Rough figures, taken from calculations and perturbed at random

Task: estimate the approximate HSE06 result for C on O's site next to a vacancy of O in β-Ga2O3 (remark: C_O–v_O(+6) may not be converged; the host may rearrange around C_O–v_O(+6); C_O(+5) may not be converged).
Answer: binding energy when E_F lies at the host's own trapped hole's level -2.7 eV